Machine-learning estimates, not calculations

With surrogate HSE06, we obtain for the first-neighbour pair formed by substitutional In on the Zn site and the Li_i defect in wurtzite ZnO in P63mc a binding energy (positive if they attract) (between neutral defects) of -0.49 eV.

With estimated HSE06, we obtain for vanadium in an interstitial position neighboring F in an interstitial position in ZnGaInO4 in P2/m, monoclinic (ordered arrangement of the alloy atoms) a binding energy of the complex ((F_{i}–vanadium_{i})^{+} formed from F_{i}^{-} + vanadium_{i}^{2+}, positive means attraction) of 1.18 eV.

With ML-estimated HSE06, we obtain for a complex of W in place of one Ga atom and Y on the In site in CuAu-type InGaAs2 (an ordered alloy) a defect-pair binding energy for W_Ga(+1) + Y_In(0) → W_Ga–Y_In(+1) of 0.03 eV.

Calculations on Be on Al's site next to interstitial Li in wurtzite AlN in P63mc with ML-estimated HSE06 yield a binding energy (positive if they attract) (Be_Al(-1) + Li_i(+1) → Be_Al–Li_i(0)) of 1.19 eV.

With ML-predicted HSE06, we obtain for an empty Al lattice site next to Ag on the Al sublattice in α-Al2O3 a neutral-state association energy of 1.31 eV.

With estimated HSE06, we obtain for a nearest-neighbor pair of Ga at a Si site and As substituting for O in sinoite (Si2N2O) a binding energy of the neutral pair of 1.66 eV.

Calculations on an interstitial N atom adjacent to one H atom in an interstitial position in SiGe, ordered as zinc blende (the real alloy is random) with ML-HSE06 yield a binding energy at E_F = the valence band's top of 1.25 eV.

With surrogate HSE06, we obtain for the nearest-neighbour configuration of interstitial Fe and the C_i defect in 2H-MoS2 in P63/mmc a charge-neutral pair binding energy of 1.69 eV.

Calculations on Ga replacing a Ti atom paired with a missing Ti atom in tetragonal SrTiO3 in I4/mcm with surrogate HSE06 yield a binding energy when E_F lies at the conduction band's bottom of -0.23 eV.

Calculations on P substituting for Si and Mo occupying one Hf site on neighbouring sites in hafnon, HfSiO4 with ML-HSE06 yield a pair binding energy for a Fermi level at the valence band's top of -0.71 eV.

With surrogate HSE06, we obtain for Al at a Si site paired with a Sc atom occupying a Si site in silicon a pair binding energy for a Fermi level at mid-gap of 0.31 eV.

With estimated HSE06, we obtain for a Cu_i interstitial next to a Ga interstitial in wurtzite GaN a neutral binding energy of 1.75 eV.

Calculations on a single W atom replacing Hf immediately neighbouring one Y atom in place of a host Hf atom in polar orthorhombic HfO2 with estimated HSE06 yield an energy released by the reaction W_Hf(+2) + Y_Hf(-1) → W_Hf–Y_Hf(+1) of 0.48 eV.

Calculations on interstitial Cu beside Be substituting for Si in zircon, ZrSiO4 with estimated HSE06 yield a complex binding energy with E_F at the valence band's top of 0.58 eV.

Calculations on the nearest-neighbour configuration of Si occupying one Sn site and Zr substituting for Sn in rutile SnO2 in P42/mnm with ML-predicted HSE06 yield a binding energy associated with Si_Sn(+1) + Zr_Sn(+1) → Si_Sn–Zr_Sn(+2) of 0.2 eV.

Calculations on Fe on In's site next to Ga on P's site in zinc-blende InP with surrogate HSE06 yield a binding energy (attraction positive) for Fe_In(0) + Ga_P(+1) → Fe_In–Ga_P(+1) of 0.99 eV.